Surrogate-model predictions

We ran ML-HSE06 on a carbon atom occupying a zinc site next to rhenium substituting for zinc in zinc-blende ZnS (remark: shallow levels aren't counted) and found that its +1/0 level relative to the VBM is 2.26 eV.
We ran ML-estimated HSE06 on a complex of an extra, interstitial Be atom and a N_i interstitial in wurtzite ZnO (remark: shallow levels aren't counted) and found that its ε(+2/+1) above the valence band maximum is 0.23 eV.